Surrogate-model predictions for possibly hypothetical materials (not first-principles results)

ML-r2SCAN+U predicts that NaScO2 (I41/amd) (at 300 K) has a lattice thermal conductivity (c) of 7.6 W/(m K).
ML-r²SCAN gives Cd2 Pb1 Sb3 Sn1 (R3, rhombohedral) a states at Fermi level of 0.356 per eV per atom.